# Estimates from a network trained on simulations for known or invented materials (not calculations)

At the ML-r²SCAN+rVV10 with HSE06 band edges level, S on Br's site in PrOBr [P4/nmm] (remark: further charges may be stable; 4f levels left out) shows an E(0/1+) - E_VBM of 1.44 eV. At the ML-hybrid DFT (HSE06) level, a vacancy on the O sublattice (V_O) in MgGa2O4 [#227] (remark: further charges may be stable) shows an E(0/1+) - E_VBM of 3.44 eV. At the ML-hybrid DFT (HSE06) level, a vacancy on the S sublattice (V_S) in SiS2 [#166] (remark: further charges may be stable) shows an E(0/1+) - E_VBM of 1.34 eV. According to ML-r²SCAN with HSE06 band edges, a Zr substitutional on Lu (Zr_Lu) in perovskite LaLuO3 (remark: further charges may be stable) has an E(0/1+) - E_VBM of 5.18 eV. At the ML-hybrid DFT (HSE06) level, a F substitutional on O (F_O) in ordered In0.5Ga1.5O3 [#2] (remark: further charges may be stable) shows an E(0/1+) - E_VBM of 3.76 eV. According to ML-r²SCAN with HSE06 band edges, a vacancy on the Bi sublattice (V_Bi) in Ca3BiN [#221] (remark: further charges may be stable) has an E(0/1+) - E_VBM of 1.03 eV. According to ML-DD-RSH-CAM, a Sc self-interstitial (Sc_i) in ScOBr [#59] (remark: further charges may be stable) has an E(0/1+) - E_VBM of 5.79 eV. According to ML-hybrid DFT (HSE06), an I substitutional on O (I_O) in PoO2 [#225] (remark: further charges may be stable) has an E(0/1+) - E_VBM of 2.58 eV.